- intermetallic Ba4IrAg2 (C2/m, #12): ML-r2SCAN root-mean-square Fermi velocity 3.83 ×10⁵ m/s
- Ga2RhBi (P4/mmm): ML-r2SCAN root-mean-square Fermi velocity 8.5 ×10⁵ m/s
- V6Mo5Ni (Immm): ML-r2SCAN root-mean-square Fermi velocity 4.09 ×10⁵ m/s
- intermetallic WMnRuAu (F-43m, #216): ML-r2SCAN root-mean-square Fermi velocity 4.08 ×10⁵ m/s